## tetragonal SnCrF7 (P4/mbm)
ML-r2SCAN+U results
largest sphere-integrated spin magnetic moment: 2.35 μB

## rhombohedral Ga3Ce2SiB4 (R3m)
ML-DFT-r2SCAN results
largest sphere-integrated spin magnetic moment: 0.80 μB